melt-quenched amorphous Si–Ta–O (20.5 at.% Si, 11 at.% Ta and 68.5 at.% O)
functional: ML-r2SCAN+rVV10
remark: a learned potential made the glass
Young's modulus (Y): 69 GPa

Au (001) on a LiNbO₃ (112̄0) substrate
functional: ML-r2SCAN+rVV10
remark: this method failed a lab check
work of interfacial separation per unit area: 0.64 J/m²

KTl₂V₃F₁₂ (R3̄m, no. 166)
functional: ML-HSE06
ε_inf: 2.54

KNbO₂ (C2, no. 5)
functional: ML-r2SCAN
isotopically pure average lattice thermal conductivity at 300 K (r2SCAN, BTE): 18.0 W/(m K)

film of I4/mmm La₂O₂Te (101) on Fm3̄m YN (100)
functional: ML-r2SCAN+rVV10 with HSE06 band edges
valence band offset (La₂O₂Te relative to YN): -0.06 eV

WSe₂ monolayer contacted by VN (100)
functional: ML-r2SCAN+rVV10
unrelaxed separation energy per unit area: 0.53 J/m²

melt-quenched amorphous Hf–B–Zr–O (17.9 at.% Hf, 10.9 at.% B, 6.3 at.% Zr and 64.9 at.% O)
functional: ML-r2SCAN with HSE06's shift
remark: a learned potential made the glass; this method failed a lab check
predicted Tauc band gap: 5.47 eV

MgHg4S5 (I-4)
functional: ML-r2SCAN and r2SCAN+rVV10
static dielectric constant ε0: 17.4